Estimates for ideal, clean interfaces

Within estimated r²SCAN+rVV10, orthorhombic Ta3N5(001) deposited on trigonal Ag2BaS2(0001) is found to have a W_sep of 1.4 J m⁻².
Within estimated r²SCAN+rVV10, P42/mnm Ti2N(210) on Pnma GaO2H(100) (remark: this method failed a lab check: work of separation) is found to have a W_sep of 2.4 J m⁻².
Within estimated r²SCAN+rVV10, cubic HfIr3(111) deposited on cubic LaRu2(111) is found to have a W_sep of 4 J m⁻².
monoclinic Pd5B2(100) deposited on cubic Fe3Si(110) was studied in estimated r²SCAN+rVV10, where its W_sep equals 3.4 J m⁻².
rhombohedral Bi(0001) deposited on tetragonal V5Si3(101) was studied in estimated r²SCAN+rVV10, where its W_sep equals 1.8 J m⁻².
cubic Co(110) deposited on cubic HoNiSb(110) was studied in estimated r²SCAN+rVV10 (remark: this method failed a lab check: work of separation), where its W_sep equals 3 J m⁻².
P63/mmc CuS(0001) on Pnma MoO3(100) was studied in estimated r²SCAN+rVV10 (remark: this method failed a lab check: work of separation), where its W_sep equals 0.7 J m⁻².
cubic MgAu(111) deposited on tetragonal Sr4P2O(101) was studied in estimated r²SCAN+rVV10 (remark: this method failed a lab check: work of separation), where its W_sep equals 1.4 J m⁻².
cubic LiZn(111) deposited on W(111) (Im-3m) was studied in estimated r²SCAN+rVV10, where its W_sep equals 3.7 J m⁻².
cubic SrTl(100) deposited on tetragonal Ag2ZnSnS4(001) was studied in estimated r²SCAN+rVV10 (remark: this method failed a lab check: work of separation), where its W_sep equals 2.5 J m⁻².
Within estimated r²SCAN+rVV10, tetragonal FePt(001) deposited on cubic TbN(100) (remark: this method failed a lab check: work of separation) is found to have a W_sep of 2.7 J m⁻².
rhombohedral TlBiTe2(10-14) deposited on cubic Si(110) was studied in estimated r²SCAN+rVV10, where its W_sep equals 1.2 J m⁻².
Within estimated r²SCAN+rVV10, cubic NbRh3(100) deposited on trigonal Tm2O2S(0001) (remark: this method failed a lab check: work of separation) is found to have a W_sep of 2.4 J m⁻².
tetragonal ZrH2(112) deposited on cubic CaF2(111) was studied in estimated r²SCAN+rVV10 (remark: this method failed a lab check: work of separation), where its W_sep equals 1.1 J m⁻².
Al(111) deposited on anti-rutile-type Ti2N(101) was studied in estimated r²SCAN+rVV10 (remark: this method has passed no lab check, and failed one on pairs that react), where its W_sep equals 2.7 J m⁻².
cubic Mo3Ge(100) deposited on rhombohedral Zr3O(10-11) was studied in estimated r²SCAN+rVV10, where its W_sep equals 3.8 J m⁻².
V(110) deposited on CrB-type NbB(010) was studied in estimated r²SCAN+rVV10 (remark: this method has passed no lab check, and failed one on pairs that react), where its W_sep equals 4.7 J m⁻².
tetragonal TiGa3(112) deposited on tetragonal NbGa3(112) was studied in estimated r²SCAN+rVV10, where its W_sep equals 3.2 J m⁻².
tetragonal Nb5Ge3(110) deposited on rhombohedral InSe(0001) was studied in estimated r²SCAN+rVV10 (remark: this method failed a lab check: work of separation), where its W_sep equals 1.8 J m⁻².
tetragonal Si3Ge(112) [diamond structure (110)] deposited on tetragonal InGaP2(100) [zincblende (110)] was studied in estimated r²SCAN+rVV10, where its W_sep equals 2.5 J m⁻².
Pm-3m ScPt(110) on F-43m AlAs(110) was studied in estimated r²SCAN+rVV10 (remark: this method failed a lab check: work of separation), where its W_sep equals 1.9 J m⁻².
Within estimated r²SCAN+rVV10, P4/mmm FePt(101) on Fd-3m ZrMo2(100) is found to have a W_sep of 3.8 J m⁻².
Within estimated r²SCAN+rVV10, rhombohedral BaGeF6(01-12) deposited on trigonal Nd2O3(01-11) is found to have a W_sep of 0.9 J m⁻².
Within estimated r²SCAN+rVV10, orthorhombic Cu3Al(100) deposited on cubic Mg2Ge(111) (remark: this method failed a lab check: work of separation) is found to have a W_sep of 1.3 J m⁻².
Within estimated r²SCAN+rVV10, Fd-3m ZrW2(110) on I4/mmm Y2BiO2(001) is found to have a W_sep of 3 J m⁻².
cubic ZnSe(110) deposited on hexagonal CaIn2P2(10-10) was studied in estimated r²SCAN+rVV10, where its W_sep equals 0.7 J m⁻².
P4/mbm Hf3Ge2(100) on Fm-3m Pt(111) was studied in estimated r²SCAN+rVV10, where its W_sep equals 5.2 J m⁻².
cubic FeNi3(110) deposited on cubic LiAlGe(110) was studied in estimated r²SCAN+rVV10 (remark: this method failed a lab check: work of separation), where its W_sep equals 3.3 J m⁻².
Au(001) deposited on rock salt-type KCl(110) was studied in estimated r²SCAN+rVV10 (remark: this method failed a lab check: a work of adhesion's change between two substrates), where its W_sep equals 0.5 J m⁻².
I4/mmm Gd2BiO2(103) on P4/nmm LaCuOSe(100) was studied in estimated r²SCAN+rVV10 (remark: this method failed a lab check: work of separation), where its W_sep equals 1.2 J m⁻².
Within estimated r²SCAN+rVV10, TaN(11-20) (P-6m2) deposited on orthorhombic ZrSi(001) is found to have a W_sep of 4.3 J m⁻².
orthorhombic ZrPtGe(101) deposited on hexagonal BaAgSb(10-12) was studied in estimated r²SCAN+rVV10 (remark: this method failed a lab check: work of separation), where its W_sep equals 1.5 J m⁻².